| compound | space group | system | theory | ionization potential [eV] |
|---|---|---|---|---|
| CuSO4(110) surface | Pnma | from the bulk band edges | ML-HSE06 | 9.30 |
| MgSb2O6(100) surface | Pbcn | from the bulk band edges | ML-r²SCAN | 6.99 |
| YSrBaSbO6(110) surface | F-43m | from the bulk band edges | ML-r²SCAN | 6.17 |
| FeBiO3(40-41) surface | R-3 | from the bulk band edges | ML-r2SCAN+U | 5.46 |